Rough figures, taken from calculations and perturbed at random.

Result for Si on Hf's site next to a vacancy of O in HfO2 (Pca21), approximate HSE06 level, transition level ε(3−/2−) measured down from the CBM: about 0.5 eV.
For a system consisting of zinc-blende BN (110) deposited on Ba3W2O9 (01-12), the approximate r2SCAN+rVV10 with HSE06 band edges conduction band discontinuity ΔEc (positive if higher in BN) is about 1.60 eV.
Approximate r²SCAN puts the upper bound to the energy barrier for 2D migration in the (1 0 0) plane for antimony interstitial migration in β-Ga2O3 (C2/m, 3+ charge state) at about 1.5 eV.
Applied to Sr in the Ag matrix (T = 800 K), approximate r²SCAN gives the ΔE_seg (deepest site) as -1.12 eV.
We consider the CuPd (110)/CoO-terminated delafossite-type PtCoO2 (01−11) interface, for which the approximate r2SCAN+rVV10 work of interfacial separation per unit area is about 2.29 J m-2.
For InF3 (0001) deposited on NiTiO3 (0001), approximate r2SCAN+rVV10 with HSE06 band edges gives the conduction band discontinuity ΔEc (positive if higher in InF3) as -1.29 eV.
